Task: estimate the ML-r²SCAN+rVV10 and r²SCAN result for rhombohedral CaCd₄S₅ in R3m, #160.
Answer: hole polaron effective mass 2.08 mₑ

Task: estimate the ML-DFT-r2SCAN result for monoclinic ZnAl₂Se₂S₂ in C2, #5.
Answer: hole polaron effective mass 1.26 mₑ

Q: What does ML-r²SCAN+rVV10 and r²SCAN give for hexagonal La₃AgGeSe₇ in P6₃, #173?
A: The hole polaron effective mass is 1.16 mₑ.

Task: estimate the ML-DFT-r2SCAN result for tetragonal BaRaSrO₃ in P4₂/mmc, #131.
Answer: hole polaron effective mass 4.4 mₑ

Task: estimate the ML-DFT-r2SCAN result for triclinic Tl₂In₂Rh₂S₅ in P1, #1.
Answer: hole polaron effective mass 1.12 mₑ

Task: estimate the ML-r²SCAN+rVV10 and r²SCAN result for orthorhombic Si₃Se₂S₄ in Fdd2, #43.
Answer: hole polaron effective mass 3.01 mₑ

Task: estimate the ML-r²SCAN+rVV10 and r²SCAN result for orthorhombic MgBiSeP in I2₁2₁2₁, #24.
Answer: hole polaron effective mass 0.55 mₑ

Q: What does ML-r²SCAN+rVV10 and r²SCAN give for tetragonal AgCuBeSiTe₄ in I4̄, #82?
A: The hole polaron effective mass is 0.336 mₑ.

Q: What does ML-DFT-r2SCAN give for monoclinic ordered CaTi₀.₅Zr₀.₅O₃ in P2₁/c, #14?
A: The hole polaron effective mass is 5.9 mₑ.

Task: estimate the ML-DFT-r2SCAN result for OsSi2P4 in Cc.
Answer: hole polaron effective mass 0.58 mₑ

Task: estimate the ML-DFT-r2SCAN result for tetragonal Cu₅Au₂O₈ in I4/mmm, #139.
Answer: hole polaron effective mass 2.79 mₑ

Q: What does ML-DFT-r2SCAN give for trigonal Ce₂N₂O in P3̄m1, #164?
A: The hole polaron effective mass is 1.82 mₑ.